Approximate values from a learned model for materials that may not exist (not calculations)

We ran ML-HSE06 on Sn5Hf3Ti2O15 in Cm and found that its electronic contribution to the dielectric constant is 5.13.

We ran ML-r2SCAN on Bi<sub>2</sub>MgTiO<sub>6</sub> in No. 1 and found that its electronic contribution to the dielectric constant is 5.36.

We ran ML-r2SCAN on Sr<sub>2</sub>Pa<sub>2</sub>O<sub>7</sub> in No. 36 and found that its ε<sub>∞</sub> (r2SCAN) is 4.02.

We ran ML-HSE06 on Sr6La4Cd3O23 in P222 and found that its electronic contribution to the dielectric constant is 3.53.

When Ra<sub>4</sub>Na<sub>2</sub>Pu<sub>2</sub>HfO<sub>14</sub> in No. 225 is calculated with ML-r²SCAN and HSE06, the electronic contribution to the dielectric constant is 4.08.

We ran ML-r²SCAN and HSE06 on YAgZnF<sub>6</sub> in No. 189 and found that its electronic contribution to the dielectric constant is 2.38.

When Hf<sub>4</sub>Si<sub>3</sub>Mo<sub>2</sub>S<sub>18</sub> in No. 35 is calculated with ML-r²SCAN and r²SCAN+rVV10, the electronic contribution to the dielectric constant is 6.68.

We ran ML-r²SCAN and r²SCAN+rVV10 on Y2MgSe4 in Fd-3m and found that its electronic contribution to the dielectric constant is 5.67.

We ran ML-r2SCAN on BeZn<sub>3</sub>S<sub>4</sub> in No. 31 and found that its ε<sub>∞</sub> (r2SCAN) is 5.32.

We ran ML-r2SCAN on Rb<sub>3</sub>AsTeSeCu<sub>2</sub> in No. 14 and found that its ε<sub>∞</sub> (r2SCAN) is 5.78.

When Ba<sub>2</sub>MoO<sub>5</sub> in No. 108 is calculated with ML-r2SCAN, the electronic contribution to the dielectric constant is 3.58.

We ran ML-HSE06 on Cs<sub>5</sub>Al<sub>2</sub>VSb<sub>2</sub>O<sub>12</sub> in No. 12 and found that its electronic contribution to the dielectric constant is 3.05.

We ran ML-r2SCAN on K<sub>3</sub>V<sub>3</sub>O<sub>6</sub>(BO<sub>3</sub>)<sub>2</sub> in No. 2 and found that its electronic contribution to the dielectric constant is 2.99.

We ran ML-HSE06 on Nd<sub>2</sub>ReO<sub>5</sub> in No. 87 and found that its electronic contribution to the dielectric constant is 4.77.

We ran ML-HSE06 on Sr<sub>12</sub>VFe<sub>6</sub>O<sub>23</sub> in No. 9 and found that its electronic contribution to the dielectric constant is 4.06.

We ran ML-r²SCAN and r²SCAN+rVV10 on Al<sub>4</sub>Cd<sub>2</sub>In<sub>2</sub>As<sub>4</sub>S<sub>5</sub> in No. 160 and found that its electronic contribution to the dielectric constant is 6.88.